Estimates from a network trained on simulations for known or invented materials:

Calculations on SrCo2O4 [P21/m] with ML-r2SCAN+U yield a me* of 1.7 m₀. With ML-r²SCAN, we obtain for the (11-2) surface of MoSi31 [Cm] an E_surf of 1.5 J/m2.